Compound & Method & Remark & Electron barrier [eV] \\
\hline
As(0001)/1L SnS & ML-r²SCAN+rVV10 with HSE06 band edges & this method failed a lab check & 1.2 \\
VS$_{2}$/1L SnSe$_{2}$ & ML-r²SCAN+rVV10 with HSE06 band edges & this method failed a lab check & 0.5 \\
RhTe$_{2}$/1L MoSe$_{2}$ & ML-r²SCAN+rVV10 with HSE06 band edges & this method failed a lab check & 1.0 \\
VN(100)/1L WS$_{2}$ & ML-r²SCAN+rVV10 with HSE06 band edges & this method failed a lab check & 0.3 \\
Pb(110)/1L ZrNCl & ML-r²SCAN+rVV10 with HSE06 band edges & this method failed a lab check & 0.1 \\
HfN(100)/1L α-In$_{2}$Se$_{3}$ (tetrahedral In down) & ML-r²SCAN+rVV10 with HSE06 band edges & this method failed a lab check & 0.0 \\
Cr(100)/1L InSe & ML-r²SCAN+rVV10 with HSE06 band edges & this method failed a lab check & 1.1 \\
NiSi$_{2}$(111)/1L Sb$_{2}$Te$_{3}$ & ML-r²SCAN+rVV10 with HSE06 band edges & this method failed a lab check & -0.2 \\
NbC(100)/1L BiOI & ML-r²SCAN+rVV10 with HSE06 band edges & this method failed a lab check & -0.6 \\
graphite/1L ZrNCl & ML-r²SCAN+rVV10 with HSE06 band edges & this method failed a lab check & 0.2 \\
AuAl$_{2}$(111)/1L Bi$_{2}$Se$_{3}$ & ML-r²SCAN+rVV10 with HSE06 band edges & this method failed a lab check & -0.9 \\
Nb(110)/1L SnS & ML-r²SCAN+rVV10 with HSE06 band edges & this method failed a lab check & 0.9 \\